Estimated by a model fitted to DFT

ML-predicted HSE06 run on monoclinic HfO2 in P21/c, Ba on Hf's site next to interstitial N (remark: shallow levels aren't counted) finished: transition level ε(3-/1-) measured down from the CBM = 2.47 eV
ML-predicted HSE06 run on GaN, titanium substituting for gallium adjacent to tin substituting for gallium (remark: shallow levels aren't counted) finished: transition level ε(1+/2+) measured down from the CBM = 0.81 eV